Surrogate-model predictions for materials that may not exist.

Q: What does ML-r²SCAN give for Ba2 Cu3 Mg1 (R-3m, rhombohedral)?
A: The RMS Fermi velocity is 4.35 ×10⁵ m/s.

Task: estimate the ML-r2SCAN+rVV10 result for Al1 Se3 Ti1 (C2/m, monoclinic).
Answer: RMS Fermi velocity 1.46 ×10⁵ m/s

Q: What does ML-r²SCAN give for Ag7 Pd2 Si2 (Imm2, orthorhombic)?
A: The RMS Fermi velocity is 7.42 ×10⁵ m/s.

Q: What does ML-r²SCAN give for La3Mg4Ir4 (P-421m)?
A: The RMS Fermi velocity is 4.01 ×10⁵ m/s.

Q: What does ML-r²SCAN give for Ag3 Ir4 Sn4 (Immm, orthorhombic)?
A: The RMS Fermi velocity is 5.38 ×10⁵ m/s.

Q: What does ML-r²SCAN give for Li1 Sc3 Te2 Ti3 (P-62m, hexagonal)?
A: The RMS Fermi velocity is 1.78 ×10⁵ m/s.

Q: What does ML-r²SCAN give for La4 Mg1 Ru2 (P1, triclinic)?
A: The RMS Fermi velocity is 1.84 ×10⁵ m/s.

Q: What does ML-r²SCAN give for Al1 Nb2 W8 (C2/m, monoclinic)?
A: The RMS Fermi velocity is 4.10 ×10⁵ m/s.